Estimates only: a machine-learned model predicted what each named method would give, and no value below is a calculation or measurement. Some random noise has been added.

As for silver at an interstitial site at the junction of Pt and Ge (111) (remark: an idealized interface), the energy of segregation (dopant at the optimal interface site minus dopant in the semiconductor) with estimated r2SCAN comes out at -2.0 eV.
If you need the binding energy (positive if they attract) (between neutral defects) for the complex formed by a substitutional Pt impurity at the Si site and a substitutional N impurity at the Ge site in zinc-blende GeSi (#216, an ordered alloy), estimated HSE06 gives 2.16 eV.
Q: What is the estimated r2SCAN relaxed separation work for W (110) deposited over 4.6 chromium atoms per square nanometre on YAlO3 (010) (orthorhombic perovskite type) (remark: not checked against measurements)? A: 2.7 J/m^2.
The table lists the estimated HSE06 overall binding energy for the C2Te2V cluster in diamond-cubic germanium (remark: all defects neutral) as 5.3 eV.
Evaluating the relaxed film-substrate work of separation for a layer of Sb (0001) on a substrate of TiO2 (110) (rutile structure) with 9.4 atoms/nm² of aluminum sandwiched between them (remark: this method failed a lab check: a work of adhesion's change between two substrates) with estimated r²SCAN+rVV10 gives 0.72 J/m^2.
Method: estimated HSE06; property: pair binding energy (neutral pair from neutral constituents, isolated defects minus complex); structure: H on O's site next to P on O's site in β-Ga2O3 (C2/m); value: about -0.3 eV.
In the estimated HSE06 description of C-site P next to C-site O in 4H-SiC, the association energy for neutral pair from neutral constituents (> 0 is attractive) is 1.1 eV.
Evaluating the binding energy for neutral defects (positive = bound) for F in an interstitial position paired with a Cr atom occupying an Al lattice site in alpha-Al$_{2}$O$_{3}$ (#167) with estimated HSE06 gives 2.06 eV.
The estimated r2SCAN value of the relaxed separation work for the interface between Re (0001) and YVO4 (100) (zircon type) containing 5.6 atoms of silicon per square nanometre (remark: not checked against measurements) is 0.80 J/m^2.
Question: For substitutional phosphorus on the Si site at the interface of Si (001) with an overlayer of a-Nb2O5 (remark: an idealized interface; a learned potential made the glass), what is the solute segregation energy (energy with the dopant at its preferred interface site less that with it in the semiconductor) in estimated r2SCAN? Answer: -1.1 eV.
Our estimated HSE06 estimate of the pair stabilization energy (energy saved by combining two neutral defects into a neutral complex) for yttrium on the Te sublattice next to the lithium adatom in 1L MoTe2 is about 1.18 eV.
As for one palladium atom in an interstitial position at the Si (001) face beneath a layer of Rh (fcc) (remark: an idealized interface), the interfacial segregation energy (energy at the preferred interface site, taking the semiconductor interior as zero) with estimated r2SCAN comes out at -1.5 eV.
Evaluating the association energy for neutral pair from neutral constituents (positive if bound) for a zinc self-interstitial complexed with a chlorine interstitial defect in zinc-blende ZnSe with estimated HSE06 gives about 2.5 eV.
The estimated HSE06 binding energy of the complex for neutral defects (> 0 is attractive) for the Ca–Zn complex ($\mathrm{Ca_{Ge}}$–$\mathrm{Zn_{Ge}}$) in diamond-cubic germanium (Fd$\bar{3}$m, no. 227) is 1.6 eV.
For a system consisting of an Y-on-La substitution adjacent to the Pt interstitial in hexagonal La2O3 (No. 164), the estimated HSE06 binding energy (positive if they attract) (between neutral defects) is 1.0 eV.
If estimated r2SCAN is used for an extra zirconium atom between lattice sites at the buried interface of Sn-covered Ge (111) (remark: an idealized interface), the resulting segregation energy (dopant energy at the best interface site minus that inside the semiconductor) is about -1.9 eV.
